<!-- TaTl3S9 ML-estimated melting temperature: 723 K -->